Ti2MnW (Cmcm, orthorhombic); ML-r2SCAN meta-GGA; second-order elastic constant C66 55.9 GPa
In4Ir3Co (Fmmm); ML-r2SCAN meta-GGA; second-order elastic constant C66 69.7 GPa
LaBeGeAs (P4/nmm, tetragonal); ML-r2SCAN meta-GGA; second-order elastic constant C66 55.0 GPa
LaBe2Si2 (I4/mmm); ML-r2SCAN meta-GGA; second-order elastic constant C66 68.2 GPa
Ba4Sr9Ca3FePt3 (Cm, monoclinic); ML-r2SCAN meta-GGA; second-order elastic constant C66 9.3 GPa
Y4GeTe3 (I4/mmm, tetragonal); ML-r2SCAN meta-GGA; second-order elastic constant C66 25.6 GPa
TiNiPd (I4mm, tetragonal); ML-r2SCAN meta-GGA; second-order elastic constant C66 108.7 GPa
Na6Ge2B4S21 (P1); ML-r²SCAN+rVV10; second-order elastic constant C66 10.4 GPa
BiGaGe7O18 (P-1, triclinic); ML-r2SCAN meta-GGA; second-order elastic constant C66 140.9 GPa
Y5Mg2O2 (Ima2, orthorhombic); ML-r²SCAN+rVV10; second-order elastic constant C66 32.7 GPa
MgFeSn (P-42m, tetragonal); ML-r2SCAN meta-GGA; second-order elastic constant C66 42.0 GPa
Ir2InAu2 (I4/mmm); ML-r2SCAN meta-GGA; second-order elastic constant C66 43.2 GPa
SrScIr2N2 (P-4m2, tetragonal); ML-r2SCAN meta-GGA; second-order elastic constant C66 50.8 GPa
PtAg8 (I4/mmm, tetragonal); ML-r2SCAN meta-GGA; second-order elastic constant C66 21.7 GPa
Cr4Ni3Nb (P4/mmm); ML-r2SCAN meta-GGA; second-order elastic constant C66 75.7 GPa
VPt8 (I4/mmm); ML-r2SCAN meta-GGA; second-order elastic constant C66 73.2 GPa
Cu2Ni3Ru3C6O20 (C2/c, monoclinic); ML-r²SCAN+U; second-order elastic constant C66 52.6 GPa
CuP4O7 (P4/mmm, tetragonal); ML-r²SCAN+U; second-order elastic constant C66 22.7 GPa
HfScSe (P4/nmm, tetragonal); ML-r2SCAN meta-GGA; second-order elastic constant C66 93.3 GPa
Y2Rh5AlB2 (P4/mbm, tetragonal); ML-r2SCAN meta-GGA; second-order elastic constant C66 95.3 GPa
PtCuSn (Pnma, orthorhombic); ML-r2SCAN meta-GGA; second-order elastic constant C66 34.8 GPa
BiOsO(PO4) (P-1, triclinic); ML-r²SCAN+U; second-order elastic constant C66 45.4 GPa
Ba2Pd3O8 (C2/m, monoclinic); ML-r2SCAN meta-GGA; second-order elastic constant C66 17.4 GPa
VCo2Pt (P4/mmm, tetragonal); ML-r2SCAN meta-GGA; second-order elastic constant C66 166.8 GPa
Rh5AuAl (P4/mmm, tetragonal); ML-r2SCAN meta-GGA; second-order elastic constant C66 104.0 GPa
NdHf4N5 (I4/m, tetragonal); ML-r2SCAN meta-GGA; second-order elastic constant C66 154.2 GPa
Fe5Al2Ge (I4/mmm, tetragonal); ML-r2SCAN meta-GGA; second-order elastic constant C66 73.0 GPa
La5Ca4Al (P4/mmm, tetragonal); ML-r2SCAN meta-GGA; second-order elastic constant C66 18.4 GPa
TaNi6Fe (P4/mmm); ML-r2SCAN meta-GGA; second-order elastic constant C66 139.2 GPa
Fr2Cs3Bi5Mo5Se25 (Pmna); ML-r2SCAN meta-GGA; second-order elastic constant C66 11.1 GPa
Rb3BO3 (C2/m, monoclinic); ML-r2SCAN meta-GGA; second-order elastic constant C66 9.4 GPa
SbAsS3 (Pna2_1, orthorhombic); ML-r2SCAN meta-GGA; second-order elastic constant C66 10.1 GPa